Machine-learning estimates, not calculations

Within surrogate DFT-HSE06, C on O's site next to S on O's site in cubic Sc2O3 (Ia-3) (remark: shallow levels aren't counted) is found to have a transition level ε(+6/+4) measured down from the CBM of 3.4 eV.

A complex of hydrogen in an interstitial position and a copper atom occupying a silicon lattice site in α-quartz SiO₂ was studied in ML-predicted DFT-HSE06 (remark: shallow levels aren't counted), where its transition level ε(0/−1) measured down from the CBM equals 5.52 eV.

Within ML-predicted DFT-HSE06, a complex of manganese in an interstitial position and platinum at a substitutional site in Si (remark: shallow levels aren't counted) is found to have a transition level ε(+2/+1) measured down from the CBM of 1.1 eV.

Ga on P's site next to W on In's site in zinc-blende InP (F-43m) was studied in surrogate DFT-HSE06 (remark: shallow levels aren't counted), where its transition level ε(+2/+1) measured down from the CBM equals 1.16 eV.